Output of a DFT surrogate (not first-principles results)

Task: estimate the ML model of a dielectric-dependent hybrid+SOC result for β-Al1.25In0.25Ga0.5O3/β-Al0.75Ga1.25O3 on β-AlGaO3(001) (remark: this method failed a lab check).
Answer: VBO (β-Al1.25In0.25Ga0.5O3 relative to β-Al0.75Ga1.25O3) -0.1 eV

Task: estimate the ML-SCAN result for the barium yttrium titanium oxide Ba3YTi2O9 in P-3m1, trigonal.
Answer: formation enthalpy -3.3 eV atom⁻¹

Q: What does ML-r2SCAN give for Pd2Ir3Cu3Al3Sc2 in Pnma, orthorhombic?
A: The intrinsic resistivity at 300 K is 29 uOhm cm.

Q: What does ML-r2SCAN with HSE06's shift give for amorphous hafnium lanthanum aluminum oxide (La/(Hf+La+Al) = 0.26, Al/(Hf+La+Al) = 0.23) (remark: a learned potential made the glass; this method failed a lab check)?
A: The predicted Tauc gap energy E_T is 5.6 eV.